# Approximate values from a learned model

Crystal	Theory	Remark	Material density [g cm⁻³]
melt-quenched amorphous HfO₂–CaO–La₂O₃ (61.7 mol% HfO₂, 31.9 mol% CaO, 6.4 mol% La₂O₃)	ML-r²SCAN+rVV10	a learned potential made the glass	7.21
melt-quenched amorphous Sb₂₄P₄₈Se₂₈ (at.%)	ML-r²SCAN+rVV10	a learned potential made the glass	4.32
amorphous Zr72Ba18Ti10 oxide	ML-r²SCAN+rVV10	a learned potential made the glass	5.25
melt-quenched amorphous HfO₂–SrO–Nb₂O₅ (58.9 mol% HfO₂, 30 mol% SrO, 11.1 mol% Nb₂O₅)	ML-r²SCAN+rVV10	a learned potential made the glass	6.95
amorphous Si58La22B20 oxynitride with 28% N	ML-r²SCAN+rVV10	a learned potential made the glass	3.55
melt-quenched amorphous SnO₂–Ga₂O₃–ZnO (76.8 mol% SnO₂, 8.1 mol% Ga₂O₃, 15.1 mol% ZnO)	ML-r²SCAN+rVV10	a learned potential made the glass	6.35
amorphous Ge33Te49Se18	ML-r²SCAN+rVV10	a learned potential made the glass	5.11
melt-quenched amorphous SiO₂–Al₂O₃–ZrO₂ (69.7 mol% SiO₂, 14.3 mol% Al₂O₃, 16 mol% ZrO₂)	ML-r²SCAN+rVV10	a learned potential made the glass	2.78
a-Fe₇₄W₇B₁₉ (at.%)	ML-r2SCAN meta-GGA	a learned potential made the glass	8.58
amorphous Sb64Y36 oxide	ML-r²SCAN+rVV10	a learned potential made the glass	5.68
melt-quenched amorphous Si₀.₇₆Ti₀.₁₇Ba₀.₀₇O₀.₆₁N₀.₈₈	ML-r²SCAN+rVV10	a learned potential made the glass	3.26
melt-quenched amorphous SnO₂-In₂O₃-Ga₂O₃ (molar ratio 66.7:28.7:4.7)	ML-r²SCAN+rVV10	a learned potential made the glass	6.65
amorphous Si36Ta23Zn21W20 oxide	ML-r²SCAN+rVV10	a learned potential made the glass	4.94
amorphous Ta82Si7B11	ML-r2SCAN meta-GGA	a learned potential made the glass	15.08
melt-quenched amorphous Ba₀.₄₂Ti₀.₃₃Si₀.₂₅O₁.₂₃N₀.₂₃	ML-r²SCAN+rVV10	a learned potential made the glass	4.37
amorphous Zn79Si13Zr8 oxynitride with 25% N	ML-r²SCAN+rVV10	a learned potential made the glass	5.07
melt-quenched amorphous Si₀.₇₂La₀.₂₂Ca₀.₀₆O₀.₆₅N₀.₇₉	ML-r²SCAN+rVV10	a learned potential made the glass	3.86
amorphous Sb7Si5C7S81	ML-r²SCAN+rVV10	a learned potential made the glass	2.34
melt-quenched amorphous As₂₉Sb₂₁Te₅₀ (at.%)	ML-r²SCAN+rVV10	a learned potential made the glass	5.62
melt-quenched amorphous Ga₇Te₉₃ (at.%)	ML-r²SCAN+rVV10	a learned potential made the glass	5.67
melt-quenched amorphous B₂O₃–ZnO (86.9 mol% B₂O₃, 13.1 mol% ZnO)	ML-r²SCAN+rVV10	a learned potential made the glass	2.10
melt-quenched amorphous Ga₂O₃–GeO₂–WO₃ (44.9 mol% Ga₂O₃, 39.1 mol% GeO₂, 15.9 mol% WO₃)	ML-r²SCAN+rVV10	a learned potential made the glass	5.00
amorphous As4S83Te13	ML-r²SCAN+rVV10	a learned potential made the glass	2.73
melt-quenched amorphous Al₂O₃–BaO (83.5 mol% Al₂O₃, 16.5 mol% BaO)	ML-r²SCAN+rVV10	a learned potential made the glass	3.40
amorphous Al80Co20 oxide	ML-r²SCAN+rVV10	a learned potential made the glass	3.59
melt-quenched amorphous SiO₂–ZnO (62 mol% SiO₂, 38 mol% ZnO)	ML-r²SCAN+rVV10	a learned potential made the glass	3.14
amorphous Si46B34Ge20 oxynitride with 34% N	ML-r²SCAN+rVV10	a learned potential made the glass	2.71
melt-quenched amorphous Lu₀.₅₄Hf₀.₄₆O₀.₅₃N₀.₈	ML-r²SCAN+rVV10	a learned potential made the glass	9.92
melt-quenched amorphous SiO₂-ZrO₂-GeO₂ (molar ratio 75:16:9)	ML-r²SCAN+rVV10	a learned potential made the glass	2.75
amorphous Ta oxynitride with 28% N	ML-r²SCAN+rVV10	a learned potential made the glass	8.40
melt-quenched amorphous As₃₅Te₅₂Se₁₃ (at.%)	ML-r²SCAN+rVV10	a learned potential made the glass	5.27
a-W₄₆Ir₄₂Pt₁₂ (at.%)	ML-r2SCAN meta-GGA	a learned potential made the glass	16.31